Estimates, from a fitted model

Columns: ML-estimated band gap [eV]; ML-estimated modulus of elasticity [GPa]
Si$_3$NiO$_7$ is 4.70, 150
Al$_{0.85}$In$_{0.15}$P$_{0.85}$Sb$_{0.15}$ is 1.79, 100
K$_4$S$_2$Br$_{10}$O is 2.17, 15
Ba2CrO5 is 1.86, 63
GaGeS is 1.70, 60
Bi$_{7.2}$As$_{0.8}$Se$_9$ is 0.46, 48
SbI$_{0.84}$Cl$_{2.16}$ (No. 148) is 3.11, 16
GaV(TeS$_4$)$_2$ is 1.37, 35